Formula & Symmetry & Theory & Negative of the ratio of the real to the imaginary part of the permittivity at 633 nm \\
\hline
Au$_3$Zr$_2$Cu$_3$ & Immm & ML-r2SCAN & 0.21 \\